A fitted model's guesses for known or invented materials:

Task: estimate the ML-DFT-r2SCAN result for LiHfNiAl (Pbca, No. 61).
Answer: enthalpy of formation -0.42 eV atom⁻¹